Values estimated by a neural network for known or invented materials (not simulated directly).

## Ca3Sc on amorphous HfO2
ML-r2SCAN meta-GGA results
remark: a learned potential made the glass
unrelaxed work of separation: 3.2 J m-2

## crystalline RhRu gate on HfO2, interfacial oxygen 7 nm⁻²
ML-r2SCAN meta-GGA results
remark: a learned potential made the glass
unrelaxed work of separation: 1.6 J m-2